Properties predicted by machine learning for known or invented materials (not calculations)

ML-r2SCAN+rVV10 predicts that GeNbTe2 [No. 187] has a reflectance at the local minimum of the reflection spectrum of 40.3 %.

ML-r2SCAN+rVV10 predicts that Al2In2Ge3Sb4P4 [No. 115] (T/K = 300) has a C_v-weighted anharmonic phonon linewidth as % of frequency of 0.53.

ML-r2SCAN+rVV10 with HSE06 band edges predicts that interstitial H in AsO2 [Pnma] (in the growth that favours it most) (remark: further charges may be stable) has an energy of formation for net charge -1 with the electron chemical potential at the VBM of 4.63 eV.

ML-r2SCAN gives the lanthanum magnesium scandium antimonide La3Mg8Sc9Sb16 [No. 44] a Debye temp. of 288 K.

ML-r2SCAN predicts that Cu6Au2Sn [C2/m] has a Re(ε) at 633 nm of -14.0.

ML-r2SCAN predicts that the actinium manganese iron boride AcMnFeB6 [No. 44] has a μ_0M of 0.001 T.

ML-HSE06 predicts that AgSeCN [No. 58] has a normal-incidence reflectivity from ε_∞ of 0.108.

ML-r2SCAN predicts that SbSc2AuO [No. 123] has a worst-axis ρ_0λ of 30.5 ×10⁻¹⁶ Ω m².

ML-HSE06+D3 predicts that Mo3Se4S2 [No. 63] has a cell volume per atom of 18.9 A^3/atom.

ML-r2SCAN predicts that Ca2Ta6C7 [P-3m1] has an Im ε_inter at ħω = 0.5 eV of 49.

ML-r2SCAN predicts that the rubidium calcium indium fluoride RbCaIn2F9 [No. 14] has an ionic part of the relative permittivity of 5.0.

ML-r2SCAN predicts that the sodium barium zirconium fluoride NaBaZrF7 [No. 13] has a predicted minimum direct band gap with spin-orbit coupling of 7.18 eV.

ML-r2SCAN gives BaRu2Ge2B [P4/mmm] a Debye sound velocity v_D of 3.48 km s⁻¹.

ML-r2SCAN gives the (0001) surface of intermetallic Sc4RuIr2Ga [No. 166] a tensile surface stress τ averaged over in-plane directions of 2.24 N/m.

ML-r2SCAN gives the yttrium gallium iron boride Y8GaFe2B12 [No. 99] a ratio of absorption cross-section to particle volume for a small sphere suspended in water at wavelengths of 400 to 700 nm of 15.3 μm²/μm³.

ML-r2SCAN gives intermetallic Ba2Pt3AgZn4 [No. 115] an Im ε_inter at ħω = 3 eV of 9.7.

ML-r2SCAN gives AgMg(CrO3)2 [No. 31] a Weiss temperature θ_W of 335 K.

ML-r2SCAN gives TiOsAl [Pnma] an elastic stiffness C12 of 153 GPa.

ML-r2SCAN+rVV10 predicts that Sr2MgPAs [No. 6] has a vibrational contribution to the free energy at 600 K of -160 meV atom⁻¹.

ML-r2SCAN predicts that the lanthanum zirconium silicide LaZrSi [No. 129] has an elastic stiffness C33 of 112 GPa.

ML-r2SCAN predicts that the molybdenum palladium aluminum carbide Mo3PdAl2C [No. 227] has a spectral reflectance R(λ) at 450 nm of 50.8 %.

ML-r2SCAN gives intermetallic ScAlCd [No. 63] an Im ε_inter at ħω = 1.25 eV of 29.9.

ML-r2SCAN+rVV10 gives P63/mmc MnSb(10-10) on Pm-3m YMg(110), fit 2 a closest atomic contact across the interface of 2.85 Å.

ML-r2SCAN predicts that CrPd5 [Amm2] has a cohesive energy of 4.07 eV per atom.

ML-r2SCAN gives the calcium gold indium germanide Ca2Au3In4Ge2 [No. 65] a plasmonic FOM (−Re ε/Im ε) at 633 nm of 0.20.

ML-r2SCAN predicts that intermetallic Ru2Pt [No. 12] has an Im(ε) at 633 nm of 44.7.

ML-r2SCAN gives Ca3P6Ir2Pd4 [R3m] an Im ε_inter at ħω = 1.5 eV of 16.4.

ML-r2SCAN + spin-orbit coupling predicts that the cesium arsenide CsAs [No. 19] has a band gap E_g including spin-orbit coupling (r2SCAN) of 0.88 eV.

ML-r2SCAN+rVV10 predicts that Ba5MnGeSeS3O3 [No. 14] has an electron effective mass along c of 1.16 m0.

ML-r2SCAN + spin-orbit coupling predicts that Cu2CaGeSe4 [I-4] has a conduction-band spin-splitting coefficient α of 0.0964 eV Å.

ML-r2SCAN+U predicts that a neutral O vacancy in YTiNbO6 [Pna21] has a change in net magnetic moment per vacancy of 0.005 μ_B.

ML-r2SCAN gives Sr2TbCuSn4Rh4Au6 [No. 115] a reflectance trough wavelength of 499 nm.